Within ML-DFT-r2SCAN, an amorphous SiO<sub>2</sub>/HfO<sub>2</sub> gate stack with 50% Ca–50% V oxide dipole layer (remark: a learned potential made the glass; this method failed a lab check; the HfO2 is largely crystalline) is found to have a ΔVt of -0.462 V. Be<sub>2</sub>CuBS<sub>4</sub> [Pm] was studied in ML-r2SCAN+rVV10, where its CBM effective mass equals 0.54 m_0. Sr<sub>3</sub>CrS<sub>6</sub> [Cmc2<sub>1</sub>] was studied in ML-DFT-r2SCAN, where its static k value equals 12.1. Within ML-DFT-r2SCAN, Mn4Co3Ir [P4/mmm] is found to have a predicted electronic band gap of 0.00 eV. a (0001)-oriented InSnO<sub>3</sub> surface [R-3] (from the bulk band edges) was studied in ML-DFT-HSE06, where its ionization potential (IP) equals 5.67 eV. Within ML-r2SCAN+rVV10 with HSE06 band edges, single-layer PtSe<sub>2</sub>/Sb(01-12) (remark: this method failed a lab check) is found to have an electron injection barrier of 0.59 eV. Lu<sub>Ti</sub> in PbTiO<sub>3</sub> [I4/m] was studied in an ML model of the study of a defect (r2SCAN, against HSE06's band edges, with one trapped carrier's self-interaction removed) (remark: further charges may be stable), where its defect formation energy at mid-gap under the most favorable growth conditions equals 0.81 eV. Ta<sub>36</sub>Te<sub>64</sub> glass was studied in ML-r2SCAN+rVV10 (remark: a learned potential made the glass), where its Young's modulus of elasticity equals 37.0 GPa. TiSi<sub>2</sub>(010) (Cmcm) covered by MgPd(110) was studied in ML-r2SCAN+rVV10 (remark: this method failed a lab check), where its ideal work of separation (W<sub>sep</sub>) equals 2.70 J m⁻². Within ML-DFT-r2SCAN, Sr<sub>2</sub>Ni<sub>2</sub>Ga<sub>3</sub> [C2/m] is found to have a rigidity modulus of 34.9 GPa. amorphous Ti36Se64 was studied in ML-DFT-r2SCAN (remark: a learned potential made the glass), where its static relative permittivity equals 23.6. a (100)-oriented BiLi<sub>8</sub>S<sub>4</sub> surface [I4/m] was studied in ML-r2SCAN+rVV10, where its γ<sub>surf</sub> equals 0.53 J m⁻². As<sub>48</sub>Ge<sub>7</sub>Ta<sub>45</sub> glass was studied in ML-r2SCAN with HSE06's shift (remark: a learned potential made the glass; this method failed a lab check), where its predicted E<sub>g</sub> (Tauc) equals 2.27 eV. InAlSnO<sub>5</sub> [Cc] was studied in ML-G0W0 with spin-orbit coupling, where its predicted electronic band gap equals 4.38 eV. Within ML-r2SCAN with hybrid band edges, the GaScO<sub>3</sub>/GaN insulator-semiconductor interface (remark: a learned potential made the glass; this method failed a lab check) is found to have a conduction-edge offset (GaScO<sub>3</sub> relative to GaN) of 1.18 eV. 87SiO<sub>2</sub>–13BaO glass (mol%) was studied in ML-r2SCAN+rVV10 (remark: a learned potential made the glass), where its Young's modulus of elasticity equals 59 GPa. Within ML-r2SCAN with HSE06 band edges, YAg on AlSb(110) (remark: this method failed a lab check) is found to have an electron injection barrier of 0.68 eV. Sr<sub>2</sub>GdVO<sub>6</sub> [P2<sub>1</sub>/c] was studied in ML-r2SCAN and HSE06, where its static k value equals 68. Within ML-DFT-r2SCAN, La2SnS5 [Pbam] is found to have a high-frequency dielectric constant ε<sub>∞</sub> of 9.5. Within ML-r2SCAN+rVV10, Pt(001) on ZrC(110) (rock salt structure) (remark: this method failed a lab check) is found to have a separation work of 4.91 J m⁻². Ba<sub>3</sub>Cu<sub>5</sub>SiAs<sub>4</sub>Rh [R3] was studied in ML-DFT-r2SCAN, where its predicted electronic band gap equals 0.00 eV. Within ML-r2SCAN+rVV10 with HSE06 band edges, single-layer PbI<sub>2</sub>/Ti<sub>3</sub>C<sub>2</sub>Cl<sub>2</sub> (remark: this method failed a lab check) is found to have an electron injection barrier of 0.38 eV. RbLaS2 [R-3m] was studied in ML-r2SCAN+rVV10 (remark: without LO-TO splitting), where its maximum zone-center phonon frequency (no LO-TO splitting) equals 252 cm⁻¹. Within ML-r2SCAN+rVV10 with HSE06 band edges, Ca-terminated orthorhombic perovskite-structured CaTiO<sub>3</sub>(010) with a Pb(001) overlayer is found to have an electron injection barrier of 1.30 eV.